Q: What does ML-r²SCAN give for the Ge–V antisite pair in V3GeN [Cmcm] (charge: 0)?
A: The site-exchange energy for two neighboring atoms is 3.90 eV.

Q: What does ML-r²SCAN give for Pa and Sr on each other's sites in Sr2Pa2O7 [Fd-3m] (charge: 0)?
A: The site-exchange energy for two neighboring atoms is 1.62 eV.

Q: What does ML-r²SCAN give for P and Zn on each other's sites in ZnP2O6 [C2/m] (charge: 0)?
A: The site-exchange energy for two neighboring atoms is 4.86 eV.

Task: estimate the ML-r²SCAN result for the Ag–Pt antisite pair in Pd6PtAg5 [Immm] (charge: 0).
Answer: site-exchange energy for two neighboring atoms -0.13 eV

Q: What does ML-r²SCAN give for the Zn–Pt antisite pair in Pt5Zn3 [Pbam] (charge: 0)?
A: The site-exchange energy for two neighboring atoms is 0.64 eV.

Task: estimate the ML-r²SCAN result for C and Zn on each other's sites in BaZnC [P63/mmc] (charge: 0).
Answer: site-exchange energy for two neighboring atoms 2.81 eV

Q: What does ML-r²SCAN give for Si and W on each other's sites in W4Co6BeSi [Pm-3n] (charge: 0)?
A: The site-exchange energy for two neighboring atoms is 0.84 eV.

Q: What does ML-r²SCAN give for the Re–Si antisite pair in SrRe3OsSi2 [Amm2] (charge: 0)?
A: The site-exchange energy for two neighboring atoms is 2.31 eV.

Q: What does ML-r²SCAN+U give for the Cr–N antisite pair in Sr2Cr2O5N [P4/mmm] (charge: 0)?
A: The site-exchange energy for two neighboring atoms is 5.58 eV.

Q: What does ML-r²SCAN give for the Zn–In antisite pair in SrZnIn [C2/m] (charge: 0)?
A: The site-exchange energy for two neighboring atoms is 0.26 eV.

Task: estimate the ML-r²SCAN result for the Pt–In antisite pair in Pt3In [Pm-3m] (charge: 0).
Answer: site-exchange energy for two neighboring atoms 1.46 eV

Task: estimate the ML-r²SCAN+rVV10 result for Ni and Fe on each other's sites in Fe15NiP64 [C2] (charge: 0).
Answer: site-exchange energy for two neighboring atoms 0.36 eV

Q: What does ML-r²SCAN+rVV10 give for the Sb–Te antisite pair in Sb2Te2Se [R-3m] (charge: 0)?
A: The site-exchange energy for two neighboring atoms is 1.08 eV.

Q: What does ML-r²SCAN give for Ge and Zr on each other's sites in LaZr2Ge3Ru3 [P42/mmc] (charge: 0)?
A: The site-exchange energy for two neighboring atoms is 2.49 eV.

Q: What does ML-r²SCAN+rVV10 give for the Cu–Be antisite pair in CuBe2AlS4 [I-4] (charge: 0)?
A: The site-exchange energy for two neighboring atoms is 0.26 eV.

Task: estimate the ML-r²SCAN result for the Mg–Rh antisite pair in Mg2RhF6 [P42/mnm] (charge: 0).
Answer: site-exchange energy for two neighboring atoms 0.60 eV

Q: What does ML-r²SCAN give for the La–Ga antisite pair in La6MgGa2 [Immm] (charge: 0)?
A: The site-exchange energy for two neighboring atoms is 1.58 eV.

Q: What does ML-r²SCAN give for Pd and Al on each other's sites in Pd3Al4Ge [R3m] (charge: 0)?
A: The site-exchange energy for two neighboring atoms is 1.43 eV.

Task: estimate the ML-r²SCAN+rVV10 result for the Sb–Se antisite pair in In4GeSb2Se [I-42m] (charge: 0).
Answer: site-exchange energy for two neighboring atoms -0.02 eV

Q: What does ML-r²SCAN+U give for the Ca–V antisite pair in CaV2S4 [P21/c] (charge: 0)?
A: The site-exchange energy for two neighboring atoms is 1.90 eV.

Task: estimate the ML-r²SCAN result for the Ge–Ir antisite pair in LaIrGe4 [Pmma] (charge: 0).
Answer: site-exchange energy for two neighboring atoms 1.97 eV

Task: estimate the ML-r²SCAN result for the Mg–Ti antisite pair in Mg2Ti3O8 [P63mc] (charge: 0).
Answer: site-exchange energy for two neighboring atoms 0.02 eV

Q: What does ML-r²SCAN give for the As–Sc antisite pair in Sc3TiAs4 [Cmmm] (charge: 0)?
A: The site-exchange energy for two neighboring atoms is 6.63 eV.

Task: estimate the ML-r²SCAN+rVV10 result for the Ca–In antisite pair in Ca14In3P13 [C2/c] (charge: 0).
Answer: site-exchange energy for two neighboring atoms 1.77 eV

Task: estimate the ML-r²SCAN+rVV10 result for the Ta–Ni antisite pair in Ni2Ta9S6 [P-62m] (charge: 0).
Answer: site-exchange energy for two neighboring atoms 2.55 eV

Q: What does ML-r²SCAN give for the Cs–O antisite pair in Cs2(O2)Br [C2/m] (charge: 0)?
A: The site-exchange energy for two neighboring atoms is 3.59 eV.

Task: estimate the ML-r²SCAN result for the Bi–Mn antisite pair in GaBiMnO6 [P-31c] (charge: 0).
Answer: site-exchange energy for two neighboring atoms 1.40 eV

Q: What does ML-r²SCAN give for the Co–Sm antisite pair in Sm3Co20B6 [Fm-3m] (charge: 0)?
A: The site-exchange energy for two neighboring atoms is 1.49 eV.

Q: What does ML-r²SCAN+rVV10 give for the Cd–Mg antisite pair in MgCd3S4 [P-43m] (charge: 0)?
A: The site-exchange energy for two neighboring atoms is -0.04 eV.

Task: estimate the ML-r²SCAN result for the Fe–Y antisite pair in YFeO3 [Pnma] (charge: 0).
Answer: site-exchange energy for two neighboring atoms 2.64 eV

Q: What does ML-r²SCAN give for the Ge–Ru antisite pair in BaRu2Ge2 [I4/mmm] (charge: 0)?
A: The site-exchange energy for two neighboring atoms is 3.63 eV.

Task: estimate the ML-r²SCAN result for the Hg–Mg antisite pair in MgHgSe2 [P3m1] (charge: 0).
Answer: site-exchange energy for two neighboring atoms -0.07 eV